# Machine-learning estimates for materials that may not exist (not simulated directly)

ML-r2SCAN with HSE06's shift gives a-Se0.78Ge0.16In0.06 (remark: a learned potential made the glass; this method failed a lab check) an estimated Tauc gap of 1.58 eV.